Surrogate-model predictions

ML-estimated r2SCAN+rVV10 run on Fm-3m KF(100) on I41/a SrZnF4(001) finished: work of separation = 0.57 J/m²
ML-estimated r2SCAN+rVV10 run on Cmc21 MoP2(010) on R-3m NaLuS2(0001) (remark: this method failed a lab check: work of separation) finished: work of separation = 0.39 J/m²